Learned estimates of DFT results for known or invented materials:

formula; symmetry; theory; estimated band gap [eV]
Cu2 Mo1 Na1 O6 Se1; No. 12; ML-HSE; 1.52
Br2 Cs1 Re3 S4; No. 14; ML-HSE; 2.70
NaGdMgWO6; Cc; ML-HSE; 4.86
Cl2 Cs5 Fe7 O20; No. 2; ML-HSE; 3.01